Rough figures, taken from calculations and perturbed at random

Si (silicon), Se_Si–Te_Si pair by approximate HSE06 -> E_bind (positive if bound) for n-type limit, E_F = E_c 1.73 eV
AlN (aluminum nitride), Hf_Al–Li_Al pair by approximate HSE06 -> charge-state transition level (1-/0) under the CBM 3.87 eV
3C-silicon carbide, O_C–P_Si pair by approximate HSE06 -> E_bind (positive if bound) for O_C[0] + P_Si[1+] -> (O_C–P_Si)[1+] 1.64 eV
monoclinic hafnium oxide [P2_1/c], N_O–Nb_Hf pair by approximate HSE06 (remark: the host may rearrange around N_O–Nb_Hf(+4)) -> charge-state transition level (4+/5+) referenced to the VBM 1.06 eV
beta-gallium oxide [C2/m], Li_Ga–V_O pair by approximate HSE06 -> charge-state transition level (0/1+) referenced to the VBM 0.47 eV
α-quartz germanium dioxide [P3_121], V_Ge–H_i pair by approximate HSE06 (remark: v_Ge–H_i can rearrange into a lower defect; v_Ge can rearrange into a lower defect) -> E_bind (positive if bound) for E_F = E_v + E_g/2 1.98 eV
HfZrO4 [Pc], Ti on Hf's site next to Y on Zr's site, an ordered alloy by approximate HSE06 -> charge-state transition level (2-/1-) under the CBM 1.11 eV
hexagonal boron nitride, Sn_i migration, charge state 0, unpaired electrons: 2 by approximate r2SCAN -> E_m in the (0 0 1) plane 0.13 eV
InP (indium phosphide), Be_In–P_In pair by approximate HSE06 -> charge-state transition level (0/1+) referenced to the VBM 1 eV
zinc-blende Si0.5Ge0.5, F_i–O_i pair, an ordered alloy by approximate HSE06 (remark: F_i can rearrange into a lower defect) -> E_bind (positive if bound) for E_F = E_v + E_g/2 0.55 eV
GaN (gallium nitride), point defect Ca_Ga by approximate HSE06 -> charge-state transition level (0/1+) referenced to the VBM 0.06 eV
GaAs [F-43m], K migration by the interstitial mechanism, zinc-blende, charge +1 by approximate HSE06 -> E_mig for 3D diffusion 1.14 eV
InGaZnO4 (IGZO) [P2/m], Mg_Zn–Si_Ga pair, an ordered alloy by approximate HSE06 -> E_bind (positive if bound) for neutral defects -0.24 eV
monoclinic ZrO2 [P21/c], interstitial O by approximate HSE06 -> charge-state transition level (2-/0) referenced to the VBM 2.85 eV
MgO (magnesium oxide), V_O-mediated S_O diffusion, charge state +2 by approximate r2SCAN -> E_mig for 3D diffusion 2.32 eV
diamond-cubic carbon, V_C-mediated Se_C diffusion, charge state 0 by approximate HSE06 (remark: r2SCAN's barrier changed by +0.40 eV from the smaller supercell to the larger, so it may not be converged in the cell's size; The program warned of excitonic_instability at the lowest form or on the highest hop, so an electronic state may not be the lowest; At the highest saddle the closed shell isn't the lowest electronic state) -> E_mig for 3D diffusion 8.85 eV
bixbyite In2O3 [Ia-3], C on O's site by approximate HSE06 (remark: C_O(+6) may not be converged; the host may rearrange around C_O(+4)) -> charge-state transition level (4+/6+) under the CBM 1.37 eV
zircon (ZrSiO4), La_Zr–P_Si pair by approximate HSE06 -> E_bind (positive if bound) for La_Zr[0] + P_Si[1+] -> (La_Zr–P_Si)[1+] 0.49 eV
Mo (molybdenum), H_i migration by approximate r2SCAN -> E_mig for 3D diffusion 0.14 eV